Approximate values from a learned model for materials that may not exist (not calculations)

compound	method	remark	estimated Tauc gap [eV]
amorphous Si59Ti32Ga9 oxide	ML-r2SCAN with HSE06's shift	a learned potential made the glass; this method failed a lab check	4.67
amorphous Zr45Ta34Hf16Sr5 oxide	ML-r2SCAN with HSE06's shift	a learned potential made the glass; this method failed a lab check	4.89
amorphous As₃₃S₅₄Te₁₃	ML-r2SCAN with HSE06's shift	a learned potential made the glass; this method failed a lab check	1.51
amorphous Hf₀.₈₂Al₀.₁₈O₀.₈₃₉N₀.₇₁₄	ML-r2SCAN with HSE06's shift	a learned potential made the glass; this method failed a lab check	3.41
amorphous Ge₁₉Si₁₁Se₇₀	ML-r2SCAN with HSE06's shift	a learned potential made the glass; this method failed a lab check	1.74
amorphous Si82N18 oxynitride with 14% N	ML-r2SCAN with HSE06's shift	a learned potential made the glass; this method failed a lab check	5.49
amorphous Hf42Al30Zr15Si13 oxynitride with 33% N	ML-r2SCAN with HSE06's shift	a learned potential made the glass; this method failed a lab check	3.82
amorphous 65.6SnO₂-19.4GeO₂-7.5In₂O₃-7.5SiO₂ (mol%)	ML-r2SCAN with HSE06's shift	a learned potential made the glass; this method failed a lab check	2.54
amorphous Ge₁₉In₁₁S₆₁Se₉	ML-r2SCAN with HSE06's shift	a learned potential made the glass; this method failed a lab check	2.26
amorphous Ge45Ni33Al22 oxide	ML-r2SCAN with HSE06's shift	a learned potential made the glass; this method failed a lab check	4.18
amorphous Si₀.₉₄Al₀.₀₆O₁.₄₈₂N₀.₃₂₅	ML-r2SCAN with HSE06's shift	a learned potential made the glass; this method failed a lab check	6.00
amorphous Ge74W14P12 oxide	ML-r2SCAN with HSE06's shift	a learned potential made the glass; this method failed a lab check	4.69
amorphous Sc25Ge4Se58Te13	ML-r2SCAN with HSE06's shift	a learned potential made the glass; this method failed a lab check	1.57
amorphous Si₄₀Ga₁₃Se₄₇	ML-r2SCAN with HSE06's shift	a learned potential made the glass; this method failed a lab check	1.67
amorphous Si₀.₅₂Ta₀.₄₈O₀.₄₇₉N₁.₁₇₄	ML-r2SCAN with HSE06's shift	a learned potential made the glass; this method failed a lab check	3.28
amorphous Fe85Zn15 oxide	ML-r2SCAN with HSE06's shift	a learned potential made the glass; this method failed a lab check	3.70
amorphous Sb₁₉Ge₃₇Se₁₈Te₂₆	ML-r2SCAN with HSE06's shift	a learned potential made the glass; this method failed a lab check	0.47
amorphous Ge₂₉Sn₈Se₄₁Te₂₂	ML-r2SCAN with HSE06's shift	a learned potential made the glass; this method failed a lab check	0.82
amorphous Si₀.₇₇Y₀.₁₈B₀.₀₅O₁.₅₆₅N₀.₂₁₃	ML-r2SCAN with HSE06's shift	a learned potential made the glass; this method failed a lab check	5.76
amorphous 53.2HfO₂-26.6Al₂O₃-20.3ZrO₂ (mol%)	ML-r2SCAN with HSE06's shift	a learned potential made the glass; this method failed a lab check	5.50
amorphous 48.4SiO₂-46.3GeO₂-4.2Na₂O-1.1B₂O₃ (mol%)	ML-r2SCAN with HSE06's shift	a learned potential made the glass; this method failed a lab check	5.38
amorphous Hf₀.₇₈Sr₀.₁₆Al₀.₀₆O₁.₄₇₉N₀.₂₂₁	ML-r2SCAN with HSE06's shift	a learned potential made the glass; this method failed a lab check	4.26
amorphous 55.8HfO₂-16.3Al₂O₃-27.9TiO₂ (mol%)	ML-r2SCAN with HSE06's shift	a learned potential made the glass; this method failed a lab check	4.31
amorphous Ge52Te43Se5	ML-r2SCAN with HSE06's shift	a learned potential made the glass; this method failed a lab check	0.35
amorphous As₁₁Te₅₆Ge₃₃	ML-r2SCAN with HSE06's shift	a learned potential made the glass; this method failed a lab check	0.52
amorphous Si40Te35Se25	ML-r2SCAN with HSE06's shift	a learned potential made the glass; this method failed a lab check	1.58
amorphous B₀.₆₂Si₀.₃₈O₀.₉₉₁N₀.₄₆₆	ML-r2SCAN with HSE06's shift	a learned potential made the glass; this method failed a lab check	5.30
amorphous As₄₉Te₄₃Se₈	ML-r2SCAN with HSE06's shift	a learned potential made the glass; this method failed a lab check	0.75
amorphous Si₁₆Se₇₄Te₁₀	ML-r2SCAN with HSE06's shift	a learned potential made the glass; this method failed a lab check	1.38
amorphous Hf₀.₄₄Si₀.₃₈Zr₀.₁₈O₁.₅₀₅N₀.₃₃	ML-r2SCAN with HSE06's shift	a learned potential made the glass; this method failed a lab check	4.26
amorphous Si71La29 oxide	ML-r2SCAN with HSE06's shift	a learned potential made the glass; this method failed a lab check	6.54
amorphous Ge59Si10Se22Te9	ML-r2SCAN with HSE06's shift	a learned potential made the glass; this method failed a lab check	0.58